Machine-learning estimates, not calculations

ML-estimated r2SCAN+rVV10 run on Li(110)–BeO(11−20) interface (remark: this method failed a lab check: a work of adhesion's change between two substrates) finished: reversible work per unit area to separate the interface into two free surfaces = 0.76 J m⁻²
ML-estimated r2SCAN+rVV10 run on Ce(001)–rutile-type GeO2(110) interface (remark: this method failed a lab check: a work of adhesion's change between two substrates) finished: reversible work per unit area to separate the interface into two free surfaces = 2.82 J m⁻²
ML-estimated r2SCAN+rVV10 run on film of hexagonal Tc(10-11) on marcasite-type CuSe2(010) finished: work per unit area to separate the interface into two free surfaces = 3.08 J m⁻²
ML-estimated r2SCAN+rVV10 run on film of cubic Sr3SnO(110) on C15 MgCu2(110) finished: work per unit area to separate the interface into two free surfaces = 1.58 J m⁻²
ML-estimated r2SCAN+rVV10 run on film of cubic RbMnF3(100) on cubic InP(100) finished: work per unit area to separate the interface into two free surfaces = 0.91 J m⁻²
ML-estimated r2SCAN+rVV10 run on P6/mmm NbB2(0001) on Fm-3m Co(110) finished: work per unit area to separate the interface into two free surfaces = 4.68 J m⁻²
ML-estimated r2SCAN+rVV10 run on film of cubic TmAu(110) on rhombohedral MoB2(10-14) finished: work per unit area to separate the interface into two free surfaces = 2.83 J m⁻²
ML-estimated r2SCAN+rVV10 run on Cmcm NbB(010) on Fm-3m HfC(100) finished: work per unit area to separate the interface into two free surfaces = 5.57 J m⁻²
ML-estimated r2SCAN+rVV10 run on Ni(111)–KBr(001) interface (remark: this method failed a lab check: a work of adhesion's change between two substrates) finished: reversible work per unit area to separate the interface into two free surfaces = 0.47 J m⁻²
ML-estimated r2SCAN+rVV10 run on P6/mmm YSi2(11-20) on R-3m Ge4As2Te7(0001) (remark: this method failed a lab check: work of separation) finished: work per unit area to separate the interface into two free surfaces = 0.6 J m⁻²
ML-estimated r2SCAN+rVV10 run on film of zinc-blende BeTe(110) on cubic Si(111) finished: work per unit area to separate the interface into two free surfaces = 1.19 J m⁻²
ML-estimated r2SCAN+rVV10 run on R-3m As(0001) on P-3m1 Ti2O(10-10) finished: work per unit area to separate the interface into two free surfaces = 3.21 J m⁻²